Estimates, from a fitted model

Columns: ML-estimated bulk modulus [GPa]; ML-estimated formation enthalpy per atom [eV/atom]; ML-estimated highest phonon frequency [cm^-1]; ML-estimated average volume per atom [Å³/atom]
ZrSnO4, 199 -2.90 762 11.8
Pt₀.₉₅Rh₀.₀₅Bi₂ [P31m], 85 -0.24 151 25
Zr₃PPd₂, 153 -1.02 336 17.8
ScSe₂H, 33.5 -1.19 1531 21
Li₃Te₀.₉S₀.₁HO₄, 36.0 -1.79 1596 11.6
SrMgSi₂O₆, 104 -3.33 1084 11.6
SmAs₀.₉₄P₀.₀₆O₄, 138 -2.74 895 13.2
Bi₂.₇Ti₀.₃O₄, 62 -1.46 691 16.2
H₂NaO₃P, 28.4 -1.78 2231 11.3
BiI₀.₉Br₀.₁, 18.3 -0.33 134 39
Au₀.₀₆Pd₀.₉₄Te₂, 64 -0.30 183 24
SeOsCoZn, 113 -0.19 285 15.7
BaSr₃Tc₃H₂₉, 27.3 -0.27 2013 10.3
OsC, 369 0.12 630 10.2
Ca(CoSb₃)₄, 92 -0.23 258 23
Zr2AsC, 168 -1.19 524 16.3